Within ML-DFT-HSE06, Ag2Al2SeS3(30-1) surface (C2) (from the bulk band edges) is found to have an E_vac − E_VBM of 6.73 eV. CaRu2O6(10-11) surface (P-31m) (from the bulk band edges) was studied in ML-DFT-HSE06, where its E_vac − E_VBM equals 7.38 eV. Li2SeO3(101) surface (P-1) (from the bulk band edges) was studied in ML-DFT-r2SCAN, where its E_vac − E_VBM equals 6.12 eV. Within ML-r²SCAN+rVV10, K4Rb2Se3(110) surface (P4_2/nmc) (from the bulk band edges) is found to have an E_vac − E_VBM of 3.51 eV. Zn5Al2S8(60-1) surface (C2) (from the bulk band edges) was studied in ML-DFT-r2SCAN, where its E_vac − E_VBM equals 6.56 eV. SrMo2O7(01-1) surface (P1) (from the bulk band edges) was studied in ML-DFT-HSE06, where its E_vac − E_VBM equals 8.60 eV. The (310) surface of TlBa2NbO6 (I4/m) (from the bulk band edges) was studied in ML-DFT-HSE06, where its E_vac − E_VBM equals 6.86 eV. Within ML-DFT-HSE06, sodium niobate(11-20) surface (R3m) (from the bulk band edges) is found to have an E_vac − E_VBM of 7.89 eV. Within ML-DFT-HSE06, the (001) surface of Ga2BSbRh2O9 (C2/c) (from the bulk band edges) is found to have an E_vac − E_VBM of 6.23 eV. Within ML-DFT-r2SCAN, the (11-1) surface of Na4Nb2Cr2S7O7 (P-1) (from the bulk band edges) is found to have an E_vac − E_VBM of 4.93 eV. Tl2HgAs2S5(20-1) surface (C2/m) (from the bulk band edges) was studied in ML-DFT-HSE06, where its E_vac − E_VBM equals 5.41 eV. ordered Hf0.25Zr0.75O2(101) surface (I-42m) (from the bulk band edges) was studied in ML-DFT-HSE06, where its E_vac − E_VBM equals 8.02 eV. The (201) surface of PbTcO3 (Pbam) (from the bulk band edges) was studied in ML-DFT-r2SCAN, where its E_vac − E_VBM equals 4.81 eV. Na3CaSi4(010) surface (Pnma) (from the bulk band edges) was studied in ML-DFT-HSE06, where its E_vac − E_VBM equals 2.97 eV. Cs2KGaAs2(101) surface (Ibam) (from the bulk band edges) was studied in ML-r²SCAN+rVV10, where its E_vac − E_VBM equals 2.69 eV. Within ML-DFT-HSE06, Hg2AuPO4(001) surface (Pbam) (from the bulk band edges) is found to have an E_vac − E_VBM of 6.47 eV. The (001) surface of MnFeF5 (P21/c) (from the bulk band edges) was studied in ML-r²SCAN+U, where its E_vac − E_VBM equals 6.99 eV. Cu3SiO5(30-1) surface (P2_1/m) (from the bulk band edges) was studied in ML-DFT-HSE06, where its E_vac − E_VBM equals 7.28 eV. La3RhO6(21-34) surface (R-3) (from the bulk band edges) was studied in ML-DFT-HSE06, where its E_vac − E_VBM equals 4.17 eV. magnesium ferrite(100) surface (Cmcm) (from the bulk band edges) was studied in ML-DFT-HSE06, where its E_vac − E_VBM equals 6.85 eV. Within ML-DFT-HSE06, Fr2MgF4(100) surface (Pnma) (from the bulk band edges) is found to have an E_vac − E_VBM of 7.81 eV. KCdBr3(101) surface (Pnma) (from the bulk band edges) was studied in ML-r²SCAN+rVV10, where its E_vac − E_VBM equals 6.98 eV. Within ML-DFT-HSE06, Sn7TiO16(01-1) surface (P-1) (from the bulk band edges) is found to have an E_vac − E_VBM of 8.94 eV. The (110) surface of Fr2KNbTe4 (I-42m) (from the bulk band edges) was studied in ML-r²SCAN+rVV10, where its E_vac − E_VBM equals 4.01 eV. Within ML-DFT-HSE06, half-Heusler ZrPtSn(110) surface (from the bulk band edges) is found to have an E_vac − E_VBM of 4.69 eV. Within ML-DFT-r2SCAN, C5H5O2N3(010) surface (P2_1/m) (from the bulk band edges) is found to have an E_vac − E_VBM of 5.93 eV. cesium uranate(001) surface (I4/mmm) (from the bulk band edges) was studied in ML-DFT-HSE06, where its E_vac − E_VBM equals 4.24 eV. Am2Be2GeO7(201) surface (P-42_1m) (from the bulk band edges) was studied in ML-DFT-r2SCAN, where its E_vac − E_VBM equals 4.71 eV. Within ML-DFT-HSE06, manganese(II) oxide(11-1) surface (C2/c) (from the bulk band edges) is found to have an E_vac − E_VBM of 4.75 eV. Pt2SnS6(20-1) surface (C2/m) (from the bulk band edges) was studied in ML-r²SCAN+rVV10, where its E_vac − E_VBM equals 6.25 eV. Within ML-DFT-HSE06, ZnAl2SiN4(010) surface (Cm) (from the bulk band edges) is found to have an E_vac − E_VBM of 6.47 eV. Mn3In4V6O24(001) surface (P-1) (from the bulk band edges) was studied in ML-r²SCAN+U, where its E_vac − E_VBM equals 6.26 eV.